Estimates from a network trained on simulations for known or invented materials (not first-principles results).

According to ML-RPBE, the (001) face of Y5PTe4 (I4/mmm) has an adsorption energy of H by RPBE of 0.4 eV.